ML estimates

ML-r²SCAN predicts that Co3Ba2Al9 (P63/mmc) has a shear modulus of 50 GPa.

an ML model of the study of a defect (r²SCAN, against HSE06's band edges) gives the H_i defect in LiAlAs4 (F222) (remark: further charges may be stable) a defect's formation energy in mid-gap, under the growth that favours it of 1.46 eV.